## CsRb2Mg6In3Te4Se8 in #115
ML-r²SCAN+SOC results
conduction-band spin splitting: 0.0 meV

## SrLaMgNbO6 in #216
ML-r²SCAN+SOC results
conduction-band spin splitting: 0.0 meV

## AsH23C19SO5 in #129
ML-r²SCAN+SOC results
conduction-band spin splitting: 0.0 meV

## U7Al2Te7O45 in #52
ML-r²SCAN+SOC results
conduction-band spin splitting: 0.0 meV

## BaCa2Se3O10 in #6
ML-r²SCAN+SOC results
conduction-band spin splitting: 2.5 meV

## SrPd2S4 in #11
ML-r²SCAN+SOC results
conduction-band spin splitting: 0.0 meV

## RbGa(NH2)4 in P4/n
ML-r²SCAN+SOC results
conduction-band spin splitting: 0.0 meV

## Ba11InSb9 in #45
ML-r²SCAN+SOC results
conduction-band spin splitting: 5.2 meV

## Mg6HfO8 in #225
ML-r²SCAN+SOC results
conduction-band spin splitting: 0.0 meV

## Ag2MgHfSe4 in #2
ML-r²SCAN+SOC results
conduction-band spin splitting: 0.0 meV

## RbYNb2O7 in #123
ML-r²SCAN+SOC results
conduction-band spin splitting: 0.0 meV

## TlHg3Br7 in #12
ML-r²SCAN+SOC results
conduction-band spin splitting: 0.0 meV

## KCeAuS3 in #63
ML-r²SCAN+SOC results
conduction-band spin splitting: 0.0 meV

## FrScPo2 in #166
ML-r²SCAN+SOC results
conduction-band spin splitting: 0.0 meV

## Al2SeS2 in P3m1
ML-r²SCAN+SOC results
conduction-band spin splitting: 0.1 meV

## K4Sr3Bi(CO3)4SeF3 in #25
ML-r²SCAN+SOC results
conduction-band spin splitting: 14.1 meV

## H17C20N7 in #19
ML-r²SCAN+SOC results
conduction-band spin splitting: 0.0 meV

## Li2Th2Mg3Cl16 in R-3
ML-r²SCAN+SOC results
conduction-band spin splitting: 0.0 meV

## Y5AuSe8 in #82
ML-r²SCAN+SOC results
conduction-band spin splitting: 0.1 meV

## Cs4GaBi3RhAu2 in #4
ML-r²SCAN+SOC results
conduction-band spin splitting: 21.6 meV

## Ca3Al2N4 in Pnnm
ML-r²SCAN+SOC results
conduction-band spin splitting: 0.0 meV

## Li3AsF6 in R3
ML-r²SCAN+SOC results
conduction-band spin splitting: 10.6 meV

## AsPS3 in #46
ML-r²SCAN+SOC results
conduction-band spin splitting: 5.2 meV

## ordered CaZnTe0.2Se1.4S0.4 in #5
ML-r²SCAN+SOC results
conduction-band spin splitting: 0.0 meV

## KLi2Al4As2P3 in P-1
ML-r²SCAN+SOC results
conduction-band spin splitting: 0.0 meV

## Ca3GaN3 in #63
ML-r²SCAN+SOC results
conduction-band spin splitting: 0.0 meV

## ScHI2 in #194
ML-r²SCAN+SOC results
conduction-band spin splitting: 0.0 meV

## C2H8I2N4S2 in #15
ML-r²SCAN+SOC results
conduction-band spin splitting: 0.0 meV

## Ba2ZnZrS5 in Cmc21
ML-r²SCAN+SOC results
conduction-band spin splitting: 0.0 meV

## EuMoO4F in P21/c
ML-r²SCAN+SOC results
conduction-band spin splitting: 0.0 meV

## AgS3Br in Pmna
ML-r²SCAN+SOC results
conduction-band spin splitting: 0.0 meV

## Ag4SeBrNO2 in #195
ML-r²SCAN+SOC results
conduction-band spin splitting: 0.1 meV